bilayer Bi2Se3 by ML-r2SCAN+rVV10 (remark: this method failed a lab check) → work of separation W_sep 0.287 J/m^2
2L-V2AgS4 by ML-r2SCAN+rVV10 (remark: this method failed a lab check) → work of separation W_sep 0.438 J/m^2
2L-Zn(OH)2 by ML-r2SCAN+rVV10 (remark: this method failed a lab check) → work of separation W_sep 0.530 J/m^2
bilayer YCO by ML-r2SCAN+rVV10 (remark: this method failed a lab check) → work of separation W_sep 0.403 J/m^2
2L-ScAgP2S6 by ML-r2SCAN+rVV10 (remark: this method failed a lab check) → work of separation W_sep 0.242 J/m^2
bilayer NbSiTe3 by ML-r2SCAN+rVV10 (remark: this method failed a lab check) → work of separation W_sep 0.313 J/m^2
2L-PdS2 by ML-r2SCAN+rVV10 (remark: this method failed a lab check) → work of separation W_sep 0.400 J/m^2
2L-InSe by ML-r2SCAN+rVV10 (remark: this method failed a lab check) → work of separation W_sep 0.240 J/m^2
2L-PdTe by ML-r2SCAN+rVV10 (remark: this method failed a lab check) → work of separation W_sep 0.761 J/m^2
2L-Ti2PTe2 by ML-r2SCAN+rVV10 (remark: this method failed a lab check) → work of separation W_sep 0.371 J/m^2
2L-PdTeBr2 by ML-r2SCAN+rVV10 (remark: this method failed a lab check) → work of separation W_sep 0.294 J/m^2
2L-CaCrP2Se6 by ML-r2SCAN+rVV10 (remark: this method failed a lab check) → work of separation W_sep 0.244 J/m^2
2L-MoO2F2 by ML-r2SCAN+rVV10 (remark: this method failed a lab check) → work of separation W_sep 0.297 J/m^2
bilayer Pt6AgTe6 by ML-r2SCAN+rVV10 (remark: this method failed a lab check) → work of separation W_sep 0.635 J/m^2
2L-ScAsS4 by ML-r2SCAN+rVV10 (remark: this method failed a lab check) → work of separation W_sep 0.239 J/m^2
2L-UCrSb5 by ML-r2SCAN+rVV10 (remark: this method failed a lab check) → work of separation W_sep 0.415 J/m^2
2L-MnTl2Te4 by ML-r2SCAN+rVV10 (remark: this method failed a lab check) → work of separation W_sep 0.372 J/m^2
2L-Re3Se4Cl by ML-r2SCAN+rVV10 (remark: this method failed a lab check) → work of separation W_sep 0.339 J/m^2
2L-Mn3Te4 by ML-r2SCAN+rVV10 (remark: this method failed a lab check) → work of separation W_sep 0.505 J/m^2
2L-VAgAs2Te6 by ML-r2SCAN+rVV10 (remark: this method failed a lab check) → work of separation W_sep 0.349 J/m^2
bilayer ZnI2 (space group 166) by ML-r2SCAN+rVV10 (remark: this method failed a lab check) → work of separation W_sep 0.189 J/m^2
bilayer P2Te5 by ML-r2SCAN+rVV10 (remark: this method failed a lab check) → work of separation W_sep 0.304 J/m^2
2L-SnNiS4 by ML-r2SCAN+rVV10 (remark: this method failed a lab check) → work of separation W_sep 0.320 J/m^2
2L-Pd2CrSe3 by ML-r2SCAN+rVV10 (remark: this method failed a lab check) → work of separation W_sep 0.448 J/m^2
2L-InTe by ML-r2SCAN+rVV10 (remark: this method failed a lab check) → work of separation W_sep 0.229 J/m^2
2L-ZrSSe by ML-r2SCAN+rVV10 (remark: this method failed a lab check) → work of separation W_sep 0.279 J/m^2
2L-TaO(OH)2 by ML-r2SCAN+rVV10 (remark: this method failed a lab check) → work of separation W_sep 0.818 J/m^2
2L-AgCN2H3 by ML-r2SCAN+rVV10 (remark: this method failed a lab check) → work of separation W_sep 0.357 J/m^2
2L-GaSiTe by ML-r2SCAN+rVV10 (remark: this method failed a lab check) → work of separation W_sep 0.255 J/m^2
2L-Hf2AgSe4 by ML-r2SCAN+rVV10 (remark: this method failed a lab check) → work of separation W_sep 0.345 J/m^2
2L-TaOsSe4 by ML-r2SCAN+rVV10 (remark: this method failed a lab check) → work of separation W_sep 0.356 J/m^2